{"formula": "Li3BeIn2S3Br5", "sg": "R-3c", "xc": "ML-r²SCAN", "estimated band gap [eV]": 2.65}
{"formula": "Bi8ZrGe7O28", "sg": "Cm", "xc": "ML-r2SCANh", "estimated band gap [eV]": 3.87}